Approximate values from a learned model for known or invented materials (not simulated directly)

* Bi$_2$Te$_2$Se homobilayer: ML-r2SCAN+rVV10 (remark: this method failed a lab check) work of separation 0.29 J/m²
* bilayer CoCl2: ML-r2SCAN+rVV10 (remark: this method failed a lab check) work of separation 0.21 J/m²
* PdS$_2$ homobilayer: ML-r2SCAN+rVV10 (remark: this method failed a lab check) work of separation 0.40 J/m²
* MgP$_2$O$_4$ homobilayer: ML-r2SCAN+rVV10 (remark: this method failed a lab check) work of separation 0.30 J/m²
* bilayer TaSe3: ML-r2SCAN+rVV10 (remark: this method failed a lab check) work of separation 0.38 J/m²
* CrTe$_2$ homobilayer: ML-r2SCAN+rVV10 (remark: this method failed a lab check) work of separation 0.51 J/m²
* bilayer Ga2Te5: ML-r2SCAN+rVV10 (remark: this method failed a lab check) work of separation 0.28 J/m²
* bilayer InO(OH): ML-r2SCAN+rVV10 (remark: this method failed a lab check) work of separation 0.69 J/m²
* double-layer MnC4H2O4(H2O)2: ML-r2SCAN+rVV10 (remark: this method failed a lab check) work of separation 0.48 J/m²
* bilayer AuCl: ML-r2SCAN+rVV10 (remark: this method failed a lab check) work of separation 0.26 J/m²
* SnBr$_2$ homobilayer: ML-r2SCAN+rVV10 (remark: this method failed a lab check) work of separation 0.21 J/m²
* AlSiSe$_3$ homobilayer: ML-r2SCAN+rVV10 (remark: this method failed a lab check) work of separation 0.25 J/m²
* bilayer Cr3Se4: ML-r2SCAN+rVV10 (remark: this method failed a lab check) work of separation 0.37 J/m²
* Lu$_2$PtSe$_4$ homobilayer: ML-r2SCAN+rVV10 (remark: this method failed a lab check) work of separation 0.35 J/m²
* Nb$_3$TeCl$_7$ homobilayer: ML-r2SCAN+rVV10 (remark: this method failed a lab check) work of separation 0.24 J/m²
* bilayer ScAsSe4: ML-r2SCAN+rVV10 (remark: this method failed a lab check) work of separation 0.27 J/m²
* CuS$_2$I homobilayer: ML-r2SCAN+rVV10 (remark: this method failed a lab check) work of separation 0.27 J/m²
* bilayer V2Se6I: ML-r2SCAN+rVV10 (remark: this method failed a lab check) work of separation 0.30 J/m²
* bilayer InOI: ML-r2SCAN+rVV10 (remark: this method failed a lab check) work of separation 0.23 J/m²
* CrAsS$_3$ homobilayer: ML-r2SCAN+rVV10 (remark: this method failed a lab check) work of separation 0.29 J/m²
* Li$_2$TeO$_3$ homobilayer: ML-r2SCAN+rVV10 (remark: this method failed a lab check) work of separation 0.27 J/m²
* As$_2$O$_3$ homobilayer: ML-r2SCAN+rVV10 (remark: this method failed a lab check) work of separation 0.28 J/m²
* AgMnP$_2$S$_6$ homobilayer: ML-r2SCAN+rVV10 (remark: this method failed a lab check) work of separation 0.25 J/m²
* SiTe$_2$ homobilayer: ML-r2SCAN+rVV10 (remark: this method failed a lab check) work of separation 0.30 J/m²
* ZrTeSe homobilayer: ML-r2SCAN+rVV10 (remark: this method failed a lab check) work of separation 0.29 J/m²
* SrHBr homobilayer: ML-r2SCAN+rVV10 (remark: this method failed a lab check) work of separation 0.32 J/m²
* Li$_2$Hf(OH)$_6$ homobilayer: ML-r2SCAN+rVV10 (remark: this method failed a lab check) work of separation 0.50 J/m²
* CoI$_2$ homobilayer: ML-r2SCAN+rVV10 (remark: this method failed a lab check) work of separation 0.22 J/m²
* NbNiTe$_5$ homobilayer: ML-r2SCAN+rVV10 (remark: this method failed a lab check) work of separation 0.35 J/m²
* bilayer TaSe2I2: ML-r2SCAN+rVV10 (remark: this method failed a lab check) work of separation 0.23 J/m²
* TaFeTe$_4$ homobilayer: ML-r2SCAN+rVV10 (remark: this method failed a lab check) work of separation 0.36 J/m²
* CdSn$_2$Te$_2$Cl$_2$ homobilayer: ML-r2SCAN+rVV10 (remark: this method failed a lab check) work of separation 0.31 J/m²